Estimated by a model fitted to DFT

estimated r²SCAN+rVV10 predicts that Pm-3m CsCl(110) on Pm-3m SrTiO3(110) has a work of separation per unit area of 0.69 J m⁻².
estimated r²SCAN+rVV10 predicts that MnPd(110) [P4/mmm]/Ag(110) [Fm-3m] has a work of separation per unit area of 2.38 J m⁻².
estimated r²SCAN+rVV10 gives Pnma Ir3Si4(100) on P63/mmc Ru(0001) a work of separation per unit area of 4.16 J m⁻².
estimated r²SCAN+rVV10 predicts that Pm-3m HfRu(110) on Pm-3m KTaO3(110) (remark: this method failed a lab check: work of separation) has a work of separation per unit area of 2.16 J m⁻².